{"formula": "amorphous Ge23As15Te56Se6", "xc": "an ML model of a learned potential", "density [g/cm³]": 5.1}
{"formula": "amorphous Si77Y19Sc4 oxide", "xc": "an ML model of a learned potential", "density [g/cm³]": 2.8}
{"formula": "amorphous Ge26Si8Se34Te32", "xc": "an ML model of a learned potential", "density [g/cm³]": 4.5}
{"formula": "amorphous Ge25S56Se19", "xc": "an ML model of a learned potential", "density [g/cm³]": 2.7}
{"formula": "melt-quenched amorphous S-Se-Si (34 at.% Se and 11 at.% Si, balance S)", "xc": "an ML model of a learned potential", "density [g/cm³]": 2.6}
{"formula": "amorphous Sb85Mg15 oxide", "xc": "an ML model of a learned potential", "density [g/cm³]": 4.3}
{"formula": "melt-quenched amorphous Te-Ge-Sb-Si (21 at.% Ge, 13 at.% Sb and 4 at.% Si, balance Te)", "xc": "an ML model of a learned potential", "density [g/cm³]": 5.4}
{"formula": "melt-quenched amorphous silicon lanthanum magnesium oxide (La/(Si+La+Mg) = 0.42, Mg/(Si+La+Mg) = 0.1)", "xc": "an ML model of a learned potential", "density [g/cm³]": 4.3}